# Predictions of a model fitted to DFT for possibly hypothetical materials (not calculations)

At the ML-r2SCAN level, Mg in Pt at 400 K shows a free energy of segregation to grain boundaries of -0.02 eV.
At the ML-r2SCAN level, the (201) surface of Sr3Ga3Si2 [Cmcm] shows a surface energy of 0.71 J/m².
According to ML-r2SCAN, intermetallic YNiIn₄ [No. 63] has an estimated band gap of 0.00 eV.
According to ML-r2SCAN+U, the CrPbP₂O₇ (011) surface [No. 14] has a surface energy of 0.62 J/m².